Surrogate-model predictions

Compound & Symmetry & Case & Theory & Remark & Result \\
\hline
ferroelectric orthorhombic hafnium oxide & - & defect pair of Sn on the Hf site and an O vacancy (SnHf–VO) & ML-predicted HSE06 hybrid DFT & shallow levels aren't counted & transition level ε(1-/0) measured from the VBM 4.76 eV \\
bixbyite indium oxide & - & defect pair of H at an interstitial site and Ni at an interstitial site (H$_\text{i}$–Ni$_\text{i}$) & ML-predicted HSE06 hybrid DFT & - & complex binding energy (H$_\text{i}^{1+}$ + Ni$_\text{i}^{0}$ -> (H$_\text{i}$-Ni$_\text{i}$)$^{1+}$, isolated defects minus complex) 0.27 eV \\
CuAu-type GaInAs$_2$ & - & defect pair of Nb on the Ga site and C at an interstitial site (Nb$_\text{Ga}$–C$_\text{i}$), chemically ordered alloy & ML-estimated HSE06 hybrid DFT & - & complex binding energy (Nb$_\text{Ga}^{0}$ + C$_\text{i}^{0}$ -> (Nb$_\text{Ga}$-C$_\text{i}$)$^{0}$, isolated defects minus complex) 0.68 eV \\
monoclinic zirconia & P2$_1$/c & defect pair of C on the Zr site and N at an interstitial site (C$_\text{Zr}$–N$_\text{i}$) & surrogate HSE06 hybrid DFT & shallow levels aren't counted & transition level ε(2+/3+) measured down from the CBM 3.51 eV \\